Rough figures, taken from calculations and perturbed at random

We ran approximate HSE06 on interstitial H with a single B vacancy as its nearest neighbour in cubic BN and found that its -1/-2 level relative to the VBM is 2.88 eV. When a nearest-neighbor pair of a H atom at an interstitial site and a Li atom occupying an Al site in wurtzite AlN is calculated with approximate HSE06, the transition level for +1/0 relative to the VBM is 1 eV. We ran approximate HSE06 on Zn at a site normally held by Ga directly beside a vacancy left by a missing Ga atom in zinc-blende GaAs (remark: Zn_Ga–v_Ga(0) can rearrange into a lower defect; the host may rearrange around Zn_Ga–v_Ga(0); Zn_Ga–v_Ga can rearrange into a lower defect; v_Ga can rearrange into a lower defect) and found that its binding energy, neutral complex from neutral partners is 0.33 eV. When Ba on Hf's site next to Ta on Hf's site in baddeleyite-type HfO2 is calculated with approximate HSE06 (remark: the host may rearrange around Ba_Hf–Ta_Hf(+1); the host may rearrange around Ba_Hf(0)), the defect-pair binding energy for Ba_Hf(0) + Ta_Hf(+1) → Ba_Hf–Ta_Hf(+1) is 0.33 eV.